At the ML-r²SCAN+rVV10 level, ML phosphorene supported on Sn (100) shows an unrelaxed work of separation W_sep of 0.46 J m-2.

At the ML-r²SCAN level, LiAg₄F₅ (I4/m, tetragonal) shows a K_0 of 76 GPa.

At the ML-r²SCAN+rVV10 level, amorphous Ge20Ga19Se61 (remark: a learned potential made the glass) shows a modulus of elasticity of 26.6 GPa.

According to ML-rev-vdW-DF2, Na₆Nb₃PdS₁₈ (P1̄, triclinic) has a predicted band gap of 0.25 eV.

According to ML-r²SCAN+rVV10, AgAl31Te16Se32 (Cm) has a modulus of elasticity in shear of 16.8 GPa.

According to ML-r²SCAN with HSE06 band edges, interstitial nitrogen in Sr₆Al₇Po₃BN₁₀ (P1, triclinic) (remark: further charges may be stable) has a (0/-) acceptor level above the valence band of 1.01 eV.

According to ML-r²SCAN+U and HSE06, BiFe2AlO6 (R3) has an electronic dielectric constant of 5.61.

At the ML-r²SCAN+rVV10 level, CoAl(110) on Ti2N(101) (anti-rutile structure) (remark: this method failed a lab check) shows a W_sep of 3.06 J m-2.